Surrogate-model predictions

1. SiC, vacancy-assisted Ca on C sites (with V_C) carrying total charge -4, 3C: surrogate HSE06 diffusion barrier 4.81 eV
2. HfO2 (P21/c), Au interstitial in charge state +1, monoclinic: surrogate r2SCAN migration barrier 2.41 eV
3. TaC (Fm-3m), Sr on Ta moving with a neighbouring V_Ta, rock-salt: estimated r2SCAN diffusion barrier 4.62 eV
4. rhombohedral LiTaO3, Fe_int with charge 0: ML-predicted r2SCAN long-range migration barrier 0.74 eV
5. In2O3 (Ia-3), Co migration by the interstitial mechanism, bixbyite, charge +1: surrogate HSE06 hopping barrier for long-range diffusion 0.82 eV
6. C, Sb interstitial in charge state +1, diamond-cubic: ML-r2SCAN migration barrier 4.91 eV
7. WSe2 (P63/mmc), +1 state of Br on interstitial sites, bulk 2H: ML-predicted r2SCAN activation energy for migration 0.98 eV
8. GaAs (F-43m), Pd on interstitial sites in charge state +1, zinc-blende: ML-predicted HSE06 energy barrier for diffusion (excluding formation) 0.28 eV
9. GaN, Mn(Ga) diffusing via V(Ga), q = -3, wurtzite: estimated r2SCAN migration barrier 2.1 eV